Calculated results with some random noise added

Compound	Space group	Case	Theory	Remark	Result
cubic carbon	Fd-3m	S_C–O_C	approximate HSE	O_C–S_C(-1) has rearranged away from the named sites; O_C–S_C(-2) has rearranged away from the named sites	double acceptor level (2-/-) above E_v 5.19 eV
orthorhombic hafnium oxide	Pca2₁	V_O–V_O	approximate HSE	-	binding energy of the complex (V_O⁻ + V_O⁻ -> (V_O–V_O)²⁻, positive means attraction) -0.12 eV
Y3Al5O12	Ia-3d	Ar migration by the interstitial mechanism, garnet, charge 0	approximate r²SCAN	In r2SCAN a form with the displaced host atom further from the guest, or the host further rearranged, lies up to 0.5 eV below the lowest compact form	energy barrier for three-dimensional migration 0.9 eV
wurtzite aluminum nitride	P6₃mc	V_N–Mg_Al	approximate HSE	-	donor level (0/+) above E_v 1.43 eV
bixbyite In2O3	Ia-3	Mo on In's site next to Si on In's site	approximate HSE	-	binding energy of the complex (Mo_In³⁺ + Si_In⁺ -> (Mo_In–Si_In)⁴⁺, positive means attraction) 0.14 eV
Ir	Fm-3m	Mo migration by the vacancy mechanism, fcc, on Ir's site, paired with a vacancy of Ir	approximate r²SCAN	-	energy barrier for three-dimensional migration 3.02 eV
3C-silicon carbide	-	Cuᵢ migration, 1+ charge state	approximate r²SCAN	-	energy barrier for three-dimensional migration 2 eV
m-zirconia	-	Si_Zr–Ga_Zr	approximate HSE	the host may rearrange around Ga_Zr–Si_Zr(+1); the host may rearrange around Ga_Zr–Si_Zr(+2)	double donor level (+/2+) above E_v -0.12 eV
cubic BAs	F-43m	C on As's site next to a vacancy of B	approximate HSE	-	binding energy of the complex (neutral defects, positive means attraction) 1.26 eV
wurtzite gallium nitride	P6₃mc	V_Ga–Be_Ga	approximate HSE	Be_Ga–v_Ga(+2) can rearrange into a lower defect; the host may rearrange around Be_Ga–v_Ga(+2); Be_Ga–v_Ga(+1) can rearrange into a lower defect; the host may rearrange around Be_Ga–v_Ga(+1); Be_Ga–v_Ga can rearrange into a lower defect	double donor level (+/2+) above E_v 0.9 eV
zinc blende gallium arsenide	-	Snᵢ migration, 2+ charge state	approximate r²SCAN	-	energy barrier for three-dimensional migration 1.52 eV
SrTiO3	I4/mcm	C migration by the interstitial mechanism, tetragonal, charge +4	approximate HSE	-	energy barrier for three-dimensional migration 2.31 eV
diamond cubic silicon	Fd-3m	Se_Si–N_Si	approximate HSE	-	donor level (0/+) above E_v 1.02 eV
2H-tungsten diselenide	P6₃/mmc	V_W–N_Se	approximate HSE	-	triple acceptor level (3-/2-) above E_v 1.07 eV
Cu	Fm-3m	Ag migration by the vacancy mechanism, fcc, on Cu's site, paired with a vacancy of Cu	approximate r²SCAN	-	energy barrier for three-dimensional migration 0.59 eV
rhombohedral LaAlO3	R-3c	N on O's site next to Sr on La's site	approximate HSE	-	binding energy of the complex (N_O³⁺ + Sr_La⁻ -> (N_O–Sr_La)²⁺, positive means attraction) 0.69 eV
theta-Al2O3	C2/m	N on O's site next to a vacancy of Al	approximate HSE	N_O–v_Al(+2) can rearrange into a lower defect; N_O–v_Al can rearrange into a lower defect	double donor level (+/2+) above E_v 2.06 eV
beta-Ga2O3	C2/m	Fe on Ga's site next to interstitial Li	approximate HSE	-	binding energy of the complex (Fermi level at the host's own trapped hole's level, positive means attraction) 0.06 eV
orthorhombic disilicon dinitride oxide	Cmc2₁	V_Si–O_N	approximate HSE	O_N–v_Si can rearrange into a lower defect	donor level (0/+) above E_v 2.05 eV
CaF2	Fm-3m	Y on Ca's site next to Y on Ca's site	approximate HSE	the host may rearrange around Y_Ca–Y_Ca(-1); the host may rearrange around Y_Ca–Y_Ca(-2)	double acceptor level (2-/-) above E_v 9.38 eV
monoclinic HZO	Pc	N_O–F_O, ordered mixed crystal	approximate HSE	-	binding energy of the complex (F_O⁻ + N_O⁻ -> (F_O–N_O)²⁻, positive means attraction) -0.05 eV
alpha-quartz SiO2	P3221	N on O's site next to interstitial Li	approximate HSE	-	binding energy of the complex (N_O⁰ + Liᵢ⁺ -> (N_O–Liᵢ)⁺, positive means attraction) -0.09 eV
rock salt magnesium oxide	-	Na_Mg–Al_Mg	approximate HSE	-	binding energy of the complex (neutral defects, positive means attraction) 7.04 eV
HfSiO4	I41/amd	P on Si's site next to a vacancy of Si	approximate HSE	P_Si–v_Si(-5) has rearranged away from the named sites; P_Si–v_Si(-5) may not be converged; P_Si–v_Si can rearrange into a lower defect; v_Si(-4) may not be converged; v_Si can rearrange into a lower defect	binding energy of the complex (P_Si⁻ + V_Si⁴⁻ -> (P_Si–V_Si)⁵⁻, positive means attraction) -0.32 eV